Estimates from a network trained on simulations for known or invented materials

Os(0001)/KCl(001) (rock salt structure) interface; ML-r2SCAN+rVV10 (remark: this method failed a lab check); work of interfacial separation per unit area 0.44 J m⁻²
fcc Ag, dilute limit of Mn doping; ML-r2SCAN meta-GGA; enthalpy of dissolution of the solute from its elemental form 0.21 eV
amorphous Si81Ta14Sc5 oxide; ML-r2SCAN meta-GGA (remark: a learned potential made the glass); ΔE_form -2.95 eV atom⁻¹
MgIn/ZnO(101̄0) contact; ML-r2SCAN with HSE06 band edges (remark: this method failed a lab check); n-type barrier height -0.23 eV